Estimated by a model fitted to DFT

| crystal | space group | case | theory | remark | result |
|---|---|---|---|---|---|
| wurtzite AlN | P63mc | V_Al vacancy paired with interstitial Cl | ML-HSE06 | shallow levels aren't counted | E_C − ε(+1/0) 4.22 eV |
| α-Al2O3 | - | S in place of one O atom paired with interstitial Cu | estimated HSE06 | shallow levels aren't counted | charge transition level (+2/+1) below the conduction band minimum 5.28 eV |
| β-Ga2O3 | - | interstitial F adjacent to a single Re atom replacing Ga | ML-HSE06 | shallow levels aren't counted | energy of the +2/+1 transition below the conduction band bottom 2.34 eV |
| monoclinic HfO2 | - | O interstitial as a nearest neighbour of one Ba atom in place of a host Hf atom | ML-predicted HSE06 | shallow levels aren't counted | distance of the 0/-2 level below the conduction band 3.81 eV |
| wurtzite BeO | - | vacancy of O next to interstitial Cl | surrogate HSE06 | shallow levels aren't counted | distance of the -1/-3 level below the conduction band 1.19 eV |
| rutile SnO2 | - | La replacing a Sn atom beside substitutional C on the O sublattice | estimated HSE06 | shallow levels aren't counted | charge transition level (+3/+1) below the conduction band minimum 0.82 eV |
| HfZrO4 | Pc | Fe_Hf substitutional defect next to the V_Zr defect, an ordered alloy | ML-estimated HSE06 | shallow levels aren't counted | depth of the -3/-5 level below the CBM 3.42 eV |
| ZrSiO4 | I41/amd | Al on Si's site next to interstitial Na | estimated HSE06 | shallow levels aren't counted | +1/0 transition level relative to the CBM (downward) 6.12 eV |
| wurtzite GaN | P63mc | Cd_Ga-Zn_Ga complex | ML-predicted HSE06 | shallow levels aren't counted | 0/-1 transition level relative to the CBM (downward) 2.77 eV |
| monoclinic ZrO2 | P21/c | In_Zr substitutional defect and C substituting for O side by side | surrogate HSE06 | shallow levels aren't counted | transition level below conduction band (0/-3) 1.97 eV |
| 3C-SiC | - | Ca_C-H_i complex | estimated HSE06 | shallow levels aren't counted | E_C − ε(0/-1) 0.9 eV |
| β-Si3N4 | - | extra, interstitial potassium atom beside manganese at a silicon site | estimated HSE06 | shallow levels aren't counted | -1/-3 level below the conduction band minimum 0.08 eV |